Estimates from a network trained on simulations for materials that may not exist (not calculations):

formula, symmetry, case, method, tunnelling percent of conductivity
orthorhombic lanthanum cobalt oxide, "Pnma, no. 62", evaluated at temperature T = 300 K, ML-r2SCAN, 9.5
monoclinic Sr2FeTaO6, "P21/c, no. 14", evaluated at temperature T = 300 K, ML-r²SCAN+U, 20.6
NaFeGe2O6, C2/c, at 300 K, ML-r²SCAN+U, 15.1
monoclinic Na3Ni(CS3)(AsS4), "P21/m, no. 11", evaluated at temperature T = 300 K, ML-r²SCAN+U, 31.5
monoclinic Sc2(SO3)2(SO4), "P21/c, no. 14", evaluated at temperature T = 300 K, ML-r2SCAN, 42.0
Na4Zr2Ge3O12, R-3c, at 300 K, ML-r2SCAN, 49.7
tetragonal Sr2GaMoO6, "I4/m, no. 87", evaluated at temperature T = 300 K, ML-r2SCAN, 17.3
monoclinic Na2CaF4, "P21/c, no. 14", evaluated at temperature T = 300 K, ML-r2SCAN, 31.8